Please note that all values here are machine-learned estimates of the indicated method's results, not actual calculations or measurements. Some random noise has been added.

In the ML-estimated HSE06 description of a single La atom replacing Ge adjacent to an extra vanadium atom between lattice sites in SiGe (remark: all defects neutral), the binding energy is 2.36 eV.
We report the ML-estimated HSE06 interstitial trapping energy for germanium containing the Ni_i defect attached to a vacant site bordered by two Si in substitutional positions (remark: all defects neutral) as 3.6 eV.
For the neutral-state binding energy of Nb on the Si sublattice adjacent to Au substituting for Ge in SiGe, ML-estimated HSE06 yields 1.5 eV.
Entry for a vacant Ge site as a nearest neighbour of Ru substituting for Si in SiGe, ordered as zinc blende (the real alloy is random): ML-estimated HSE06 neutral-pair binding energy (positive when the pair is more stable than its separate neutral parts) = about 2.6 eV.
ML-estimated HSE06 | the nearest-neighbour pair of one Al atom in an interstitial position and substitutional Mn on the Si site in silicon (remark: all defects neutral) | binding energy | about 2.8 eV
What does ML-estimated HSE06 give for the trap binding energy (last interstitial only, all species neutral, positive if trapped) of the defect in germanium made by adding an extra Co atom between lattice sites to a cluster of two In substituted next to a vacancy? 2.3 eV.
With exchange and correlation described by ML-estimated HSE06, the pair binding energy (energy of the isolated neutral defects minus that of the neutral pair) for a complex of the F_i defect and Co substituting for Ge at nearest-neighbour separation in SiGe, ordered as zinc blende (the real alloy is random) is about 1.1 eV.
For the binding energy (energy released when two neutral defects form a neutral pair) for vanadium on the Ge sublattice and a single Li atom replacing Ge in adjacent positions in the germanium lattice, the ML-estimated HSE06 value is 1.9 eV.
The binding energy obtained with ML-estimated HSE06 for the nearest-neighbour pair of the Zn-on-Si substitution and substitutional Zn in Si (remark: all defects neutral) is 1.52 eV.
Entry for Cl at an interstitial site bound to the dopant-decorated vacancy In4V in Ge (Fd-3m): ML-estimated HSE06 interstitial detachment energy (cost of moving the added interstitial far from the cluster, all species neutral) = 3.58 eV.
With exchange and correlation described by ML-estimated HSE06, the interstitial-to-cluster binding energy for the complex formed when interstitial Ta joins the dopant-decorated vacancy Bi4V in silicon (remark: all defects neutral) is 0.64 eV.
Next is a pair of adjacent defects in SiGe comprising the Li-on-Si substitution and the In_Ge substitutional defect, where ML-estimated HSE06 puts the neutral-pair binding energy at about 1.1 eV.
Applied to the complex formed when a single Ni interstitial joins the dopant-decorated vacancy P4V in silicon (remark: all defects neutral), ML-estimated HSE06 gives the interstitial trapping energy as about 2.9 eV.
When Ni on the Si sublattice with one Fe atom in an interstitial position as its nearest neighbour in SiGe, ordered as zinc blende (the real alloy is random) is treated with ML-estimated HSE06, the pair binding energy (neutral charge states, negative if unbound) is 1.78 eV.
The entry for a complex of a single W atom replacing Si and interstitial Fe at nearest-neighbour separation in Si (remark: all defects neutral) records the ML-estimated HSE06 pairwise binding energy as 2.2 eV.
